Learned estimates of DFT results for real and hypothetical materials

[ML-HSE06] MoNiO4 (Cmmm), interstitial Ni (remark: further charges may be stable): (+/0) level relative to the valence band maximum = 2.10 eV
[ML-HSE06] ordered Mg₀.₇₅Hg₀.₂₅O (#65), substitutional lanthanum on the mercury site (remark: further charges may be stable): (+/0) level relative to the valence band maximum = 2.14 eV
[ML-HSE06] BeSnAsP (I212121), Al on Be's site (remark: further charges may be stable): (+/0) level relative to the valence band maximum = 1.34 eV
[ML-r2SCAN with HSE06 band edges] MgAu₂F₈ (#14), substitutional aluminum on the magnesium site (remark: further charges may be stable): (+/0) level relative to the valence band maximum = 2.68 eV
[ML-HSE06] GeO₂ (germanium oxide) (#152), substitutional vanadium on the germanium site (remark: further charges may be stable): (+/0) level relative to the valence band maximum = 3.07 eV
[ML-HSE06] BiCuO₂ (#11), substitutional chromium on the copper site (remark: further charges may be stable): (+/0) level relative to the valence band maximum = 1.44 eV
[ML-r2SCAN with HSE06 band edges] KLi₄NbO₅ (#2), substitutional europium on the lithium site (remark: further charges may be stable): (+/0) level relative to the valence band maximum = 4.80 eV
[ML-HSE06] Cu2CdGeSe2S2 (Fmm2), Mn on Ge's site (remark: further charges may be stable): (+/0) level relative to the valence band maximum = 0.06 eV
[ML-PBE0] TiO₂ (titania) (#14), substitutional vanadium on the titanium site (remark: further charges may be stable): (+/0) level relative to the valence band maximum = 1.57 eV
[ML-HSE06] monoclinic zinc tungsten oxide, substitutional samarium on the zinc site (remark: further charges may be stable; 4f levels left out): (+/0) level relative to the valence band maximum = 4.06 eV
[ML-DD-RSH-CAM] Li₃FeF₆ (lithium hexafluoroferrate(III)) (#33), fluorine interstitial (remark: further charges may be stable): (+/0) level relative to the valence band maximum = 3.04 eV
[ML-HSE06] Mg4Te3S (Pmn21), interstitial Te (remark: further charges may be stable): (+/0) level relative to the valence band maximum = 0.65 eV
[ML-r2SCAN+rVV10 with HSE06 band edges] Li4GaCo2Sn2S9 (Pc), N on S's site (remark: further charges may be stable): (+/0) level relative to the valence band maximum = 0.31 eV
[ML-HSE06] MgSiAs₂ (magnesium silicon arsenide) (#122), vacancy on the arsenic sublattice (remark: further charges may be stable): (+/0) level relative to the valence band maximum = 0.66 eV
[ML-HSE06] BiPO₄ (bismuth(III) phosphate) (#11), substitutional tin on the bismuth site (remark: further charges may be stable): (+/0) level relative to the valence band maximum = 2.06 eV
[ML-r2SCAN with HSE06 band edges] Be₂₂CdCo₇Te₃₀ (#13), substitutional chromium on the cobalt site (remark: further charges may be stable): (+/0) level relative to the valence band maximum = 0.34 eV